Estimated by a model fitted to DFT

Within ML-estimated r2SCAN+rVV10, RuAl(110) on TiO2(001) (anatase structure) (remark: this method failed a lab check: a work of adhesion's change between two substrates) is found to have an ideal work of separation of 1.57 J m⁻².